Compound, Method, Remark, Result
stack of two SnSeS monolayers, ML-r²SCAN+rVV10, this method failed a lab check, separation work 0.250 J/m^2
amorphous Ge0.6Mg0.4O1.6/InAs interface, ML-r²SCAN with hybrid band edges, a learned potential made the glass; this method failed a lab check, conduction band offset (Ge0.6Mg0.4O1.6 minus InAs) 2.37 eV